Estimates, from a fitted model

# ML-estimated forbidden gap [electron-volts]; ML-estimated hardness [GPa]; ML-estimated thermal conductivity [W/(m K)]
Ca3Fe0.05Sc1.95Ge3O12, 4.20, 10.2, 5.0
RbNbS2O7, 3.77, 2.94, 1.62
GdErO3, 5.77, 7.1, 2.44
InAsSe3, 1.43, 1.13, 0.86
EuRh0.9Co0.1O3, 1.41, 10.4, 4.81
NaDy0.2Y0.8Se2O6, 4.97, 3.22, 1.59
Nd2Te7Cl2O17 (#13), 3.74, 3.38, 1.03
NbO0.89N0.4S0.6, 1.00, 9.0, 3.94